MoTe2 monolayer on a Bi (0001) electrode; ML-r2SCAN+rVV10; unrelaxed work of separation 0.3 J/m²
Cu (001)/ZrO2 (001) (baddeleyite type) stack; ML-r2SCAN+rVV10 with HSE06 band edges; electron barrier 1.2 eV
bilayer Ta2Te; ML-r2SCAN+rVV10 (remark: this method failed a lab check); work of separation 0.52 J/m²
Rb2UO4 (I4/mmm, no. 139), oxygen vacancy hopping, ion charge: -2, path: the easiest; ML-HSE06 on a learned potential's paths; migration barrier 0.6 eV
non-crystalline N35Nb65 (2.604 g/cm3); ML-r2SCAN+rVV10 (remark: a learned potential made the glass); Young's modulus 246 GPa
RbErO2 (0001) (R-3m)/Cu2GeTe3 (010) (Imm2); ML-r2SCAN+rVV10 (remark: this method failed a lab check); work of separation 0.4 J/m²
C4H5NO2S2 (P212121, no. 19); ML-GW (G0W0@r2SCAN); estimated band gap 5.5 eV
a-SiO2 covered by crystalline HfTiN2; ML-r²SCAN (remark: a learned potential made the glass); unrelaxed work of separation 1.2 J/m²
RbLuMo2O8 (Pbcn, no. 60); ML-r²SCAN; electronic permittivity 3.2
glassy silicon lanthanum magnesium oxide (La/(Si+La+Mg) = 0.11, Mg/(Si+La+Mg) = 0.07); ML-HSE06 (remark: a learned potential made the glass); estimated gap with tail states 5.8 eV
KInSe2 (Pbca), (001) surface, from the bulk band edges; ML-HSE06; ionization potential 5.8 eV
Mo2CuIn4B2 (Pmmn, no. 59); ML-PBEsol; resistivity at 300 K 22 μΩ cm